compound & method & remark & static dielectric constant \\
\hline
melt-quenched amorphous Sn0.84Si0.09In0.07O1.965 & ML-r2SCAN meta-GGA & a learned potential made the glass & 13.9 \\